ML estimates:

an ML model of a dielectric-dependent hybrid with spin–orbit coupling gives the β-Al0.25In0.25Ga1.5O3–β-(Al0.375Ga0.625)2O3 heterointerface on β-Al0.25Ga1.75O3(010) (remark: this method failed a lab check) a barrier height for electrons going from the first layer to the second layer of 0.8 eV. an ML model of a dielectric-dependent hybrid with spin–orbit coupling predicts that the K0.5Ag0.5NbO3–PbTiO3 heterointerface on LaScO3(001) (remark: this method failed a lab check) has a barrier height for electrons going from the first layer to the second layer of 0.3 eV. an ML model of a dielectric-dependent hybrid with spin–orbit coupling predicts that SrTiO3/Ca0.5Pb0.5HfO3 on KNbO3(001) (remark: this method failed a lab check) has a barrier height for electrons going from the first layer to the second layer of 1.7 eV. an ML model of a dielectric-dependent hybrid with spin–orbit coupling predicts that the β-AlGaO3–β-Al1.5In0.25Ga0.25O3 heterointerface on β-AlIn0.5Ga0.5O3(010) (remark: this method failed a lab check) has a barrier height for electrons going from the first layer to the second layer of -0.1 eV. an ML model of a dielectric-dependent hybrid with spin–orbit coupling predicts that the AgNbO3–Y0.5Bi0.5ScO3 heterointerface on GdScO3(001) (remark: this method failed a lab check) has a barrier height for electrons going from the first layer to the second layer of 2.1 eV. an ML model of a dielectric-dependent hybrid with spin–orbit coupling predicts that β-AlIn0.5Ga0.5O3/β-Al0.75In0.5Ga0.75O3 on β-Al0.5In0.25Ga1.25O3(010) (remark: this method failed a lab check) has a barrier height for electrons going from the first layer to the second layer of -0.1 eV. an ML model of a dielectric-dependent hybrid with spin–orbit coupling gives the PbZr0.25Sn0.75O3–SrSnO3 heterointerface on LaInO3(001) (remark: this method failed a lab check) a barrier height for electrons going from the first layer to the second layer of -0.6 eV. an ML model of a dielectric-dependent hybrid with spin–orbit coupling predicts that the NaNbO3–PbHfO3 heterointerface on BaTiO3(001) (remark: this method failed a lab check) has a barrier height for electrons going from the first layer to the second layer of 0.6 eV. an ML model of a dielectric-dependent hybrid with spin–orbit coupling gives the LaScO3–PbHf0.75Ti0.25O3 heterointerface on KNbO3(001) (remark: this method failed a lab check) a barrier height for electrons going from the first layer to the second layer of -2.3 eV. an ML model of a dielectric-dependent hybrid with spin–orbit coupling predicts that the LaInO3–Sr0.5Pb0.5HfO3 heterointerface on Ba0.5Sr0.5TiO3(001) (remark: this method failed a lab check) has a barrier height for electrons going from the first layer to the second layer of -0.6 eV. an ML model of a dielectric-dependent hybrid with spin–orbit coupling gives the LaAl0.75Sc0.25O3–SrSnO3 heterointerface on SrTiO3(001) (remark: this method failed a lab check) a barrier height for electrons going from the first layer to the second layer of -2.1 eV. an ML model of a dielectric-dependent hybrid with spin–orbit coupling gives β-AlGaO3/β-Al0.25In0.25Ga1.5O3 on β-Al0.5In0.25Ga1.25O3(001) (remark: this method failed a lab check) a barrier height for electrons going from the first layer to the second layer of -0.9 eV.